# A fitted model's guesses

We ran ML-r²SCAN on a Ti2AlC/c-BN(001) Schottky junction and found that its interface energy is 0.84 J/m².

When a RhSi/4H-SiC(0001) Schottky junction is calculated with ML-r²SCAN, the interface energy is 1.74 J/m².

We ran ML-r²SCAN on a Tb/CdTe(001) Schottky junction and found that its interface energy is -1.90 J/m².

When an YZn/Si(100) Schottky junction is calculated with ML-r²SCAN, the interface energy is -0.34 J/m².

When Ni3B on 3C-SiC(110) is calculated with ML-r²SCAN, the interface energy is 1.86 J/m².

When an YH2/InGaAs2(001) Schottky junction is calculated with ML-r²SCAN, the interface energy is -0.56 J/m².

When a Ba/BeTe(001) Schottky junction is calculated with ML-r²SCAN, the interface energy is -2.84 J/m².

When a Ti2Cu3/β-Ga2O3(100) Schottky junction is calculated with ML-r²SCAN, the interface energy is -2.56 J/m².

We ran ML-r²SCAN on YRh2 on CdS(0001) and found that its interface energy is -0.74 J/m².

We ran ML-r²SCAN on a ScIn3/AlGaSb2(001) Schottky junction and found that its interface energy is 0.34 J/m².

When a ZrOs/CdZnTe2(110) Schottky junction is calculated with ML-r²SCAN, the interface energy is 0.69 J/m².

When CaSi on O-terminated diamond(111) is calculated with ML-r²SCAN, the interface energy is -5.90 J/m².

We ran ML-r²SCAN on Ni2Ge on ZnTe(110) and found that its interface energy is 1.21 J/m².

We ran ML-r²SCAN on Mo2N on Si(001), with segregated C and found that its interface energy is 1.11 J/m².

We ran ML-r²SCAN on Zr2Ni on O-terminated diamond(111) and found that its interface energy is -6.40 J/m².